Pr4Pt7 (C222) was studied in ML-r2SCAN, where its density of states at the Fermi level equals 0.48 per eV per atom.
Within ML-r2SCAN, TlIn2S4 (Fd-3m) is found to have a density of states at the Fermi level of 0.35 per eV per atom.